ML estimates for known or invented materials (not first-principles results).

Task: estimate the ML-r2SCAN result for the (10-14) surface of Ti4ZnC2 (R-3m).
Answer: work function 3.70 eV

Q: What does ML-PBEsol give for the (0001) surface of ZrTiCSb (P-3m1)?
A: The work function is 5.20 eV.